| compound | symmetry | method | Debye temperature [K] |
|---|---|---|---|
| Hf₃Sc₄Ge₃Se₃S₄ | P4/nmm | ML-r²SCAN | 374 |
| Co₂Si | P3̄m1 | ML-r²SCAN | 599 |
| MgNbRu₂ | Cmmm | ML-r²SCAN | 429 |
| TiNi3Sc2 | P4/mmm | ML-r²SCAN | 393 |
| CuCd | Fd3̄m | ML-r²SCAN | 256 |
| NaLuMgWO₆ | P2₁ | ML-r²SCAN | 484 |
| C₄H₁₀N₈NiS₂ | C2/c | ML-r2SCAN+rVV10 | 323 |
| Sr₅YAl₁₅Co₂ | I4₁/amd | ML-r²SCAN | 398 |
| Nb₃Al₈Zn | R3m | ML-r²SCAN | 564 |
| MgCr₂Ir₃ | P4/mmm | ML-r²SCAN | 391 |
| LaYThTiZn₂₀ | I4̄m2 | ML-r²SCAN | 348 |
| Fe₇Tc(PO₄)₈ | Pm | ML-r2SCAN+U | 540 |
| C6H6N4S2 | P21/c | ML-r2SCAN+rVV10 | 308 |
| Y₂ScZn₂Cu₂Pd | Imm2 | ML-r²SCAN | 253 |
| Ca₂Ir₂ZnSi₃ | Cm | ML-r²SCAN | 337 |
| LaMn₄Al₁₆Ir₅ | I4/mmm | ML-r²SCAN | 450 |
| Sc₄AgIn₃ | R3̄m | ML-r²SCAN | 257 |
| HfZrPd2 | Amm2 | ML-r²SCAN | 236 |
| In₂MgPd₄Br | P4/mmm | ML-r²SCAN | 197 |
| GeSeTe | P2₁/c | ML-r2SCAN+rVV10 | 140 |
| Mg₈Al₂Ir | P6₃/mmc | ML-r²SCAN | 374 |
| La₃Rh₂AgIn₃ | P6̄2m | ML-r²SCAN | 213 |
| HfTiTc | Imma | ML-r²SCAN | 280 |
| BaGd2PtO5 | P4/mbm | ML-r²SCAN | 358 |